Machine-learning estimates:

Ge₁₆IF₃₁(100) slab [P1], from the bulk band edges by ML-HSE06 → ionization potential (IP) 6.95 eV